Properties predicted by machine learning for real and hypothetical materials (not simulated directly):

melt-quenched amorphous Si0.9Ca0.1OxNy (N/(N+O) = 0.45) / ML-r²SCAN (remark: a learned potential made the glass) / DC dielectric constant: 6.97
amorphous Sc44Ta27Si26Al3 oxynitride with 23% N / ML-r²SCAN (remark: a learned potential made the glass) / energy of formation per atom: -2.74 eV per atom
Rb-Au-Zn compound Rb3Au3Zn4 (P-3m1), (01-13) surface / ML-r²SCAN / work function: 2.73 eV
Ga0.375In0.625As–Al0.0625Ga0.9375As0.0625Sb0.9375 heterointerface on GaSb(001) / ML-HSE06 + spin-orbit coupling (remark: this method failed a lab check) / hole barrier from In0.625Ga0.375As into Al0.0625Ga0.9375As0.0625Sb0.9375: -0.39 eV
RaMn2N2 (I4/mmm), K on Ra's site / an ML model of the study of a defect (r2SCAN, against HSE06's band edges, with one trapped carrier's self-interaction removed) (remark: further charges may be stable) / defect formation energy (DFE) with EF at the center of the band gap, under defect-favoring growth conditions: 0.19 eV
SrVAs2O8 (P21/c) / ML-r2SCAN+U / G: 33.3 GPa
Na-Ir-Bi compound NaIrBi (P4/nmm), (001) surface / ML-r²SCAN / work function: 2.53 eV
melt-quenched amorphous Al2O3/WO3-doped GeO2 (12.4 mol% Al2O3 and 6.7 mol% WO3) / ML-r2SCAN with HSE06's shift (remark: a learned potential made the glass; this method failed a lab check) / estimated Tauc optical gap: 4.71 eV
melt-quenched amorphous SiO2-SrO-Al2O3 (43.9 mol% SrO and 7 mol% Al2O3, balance SiO2) / ML-r²SCAN (remark: a learned potential made the glass) / estimated Eg including tail states: 4.28 eV
Rb2NiPtCl2O12 (P-1) / ML-HSE / estimated bandgap energy: 2.50 eV
cupric pyrophosphate (Cu2P2O7) (P-1), (11-1) surface / ML-r2SCAN+D4 / VBM depth below vacuum: 7.46 eV
melt-quenched amorphous Ge11Se18Te71 / ML-r2SCAN+D3 (remark: a learned potential made the glass) / energy of formation per atom: 0.07 eV per atom
β-AlGaO3–β-Ga0.5Al1.5O3 heterointerface on β-Al1.5In0.5O3(−201) / an ML model of a dielectric-dependent hybrid + spin-orbit coupling (remark: this method failed a lab check) / electron barrier from β-AlGaO3 into β-Al1.5Ga0.5O3: 0.38 eV
Cu3Au(111) on GaPO4(01−12) (berlinite structure) / ML-r2SCAN+rVV10 (remark: this method failed a lab check) / W_sep: 0.80 J/m²
MnScO3 (manganese scandium oxide) (P2_1) / ML-r2SCAN+U and HSE06 / high-frequency dielectric constant ε∞: 4.99
C11H8CdClN3S (P-1) / ML-HSE / estimated bandgap energy: 3.26 eV